Surrogate-model predictions

Q: What does ML-predicted HSE06 give for a Mg–Si defect pair (Mg_In–Si_In) in InGaZnO4 in P2/m (ordered arrangement of the alloy atoms)?
A: The binding energy (neutral pair from neutral constituents, energy released on pairing) is 2.93 eV.

Task: estimate the ML-predicted HSE06 result for Cl on C's site next to interstitial N in 3C-SiC in F-43m.
Answer: binding energy ((Cl_C–N_i)^{+} formed from Cl_C^{+} + N_i^{0}, energy released on pairing) 1.83 eV

Q: What does estimated HSE06 give for a Si–Ni defect pair (Si_O–Ni_i) in α-Al2O3 in R-3c?
A: The binding energy (neutral pair from neutral constituents, energy released on pairing) is 2.41 eV.

Q: What does ML-HSE06 give for a vacancy–Li defect pair (V_N–Li_i) in wurtzite GaN?
A: The binding energy (neutral pair from neutral constituents, energy released on pairing) is 1.3 eV.

Q: What does estimated HSE06 give for La on Hf's site next to Se on O's site in monoclinic HfO2 in P21/c?
A: The binding energy ((La_Hf–Se_O)^{-} formed from La_Hf^{-} + Se_O^{0}, energy released on pairing) is 0.4 eV.

Task: estimate the surrogate HSE06 result for a vacancy–Na defect pair (V_Si–Na_i) in c-Si.
Answer: binding energy ((V_Si–Na_i)^{2-} formed from V_Si^{2-} + Na_i^{+} + e⁻, energy released on pairing) 1.46 eV

Task: estimate the ML-predicted HSE06 result for a Be–Li defect pair (Be_i–Li_i) in β-Ga2O3.
Answer: binding energy (Fermi energy at the conduction band edge, energy released on pairing) 0.31 eV